Al0.8125Ga0.1875As/Zn0.0625Mg0.9375S heterojunction, pseudomorphic on AlAs(001); ML-HSE06 + spin-orbit coupling (remark: this method failed a lab check); VBO (Al0.8125Ga0.1875As − Zn0.0625Mg0.9375S): 2.2 eV
GaAs0.625Sb0.375/Al0.3125Ga0.6875As heterojunction, pseudomorphic on GaAs(001); ML-HSE06 + spin-orbit coupling (remark: this method failed a lab check); VBO (GaAs0.625Sb0.375 − Al0.3125Ga0.6875As): 0.7 eV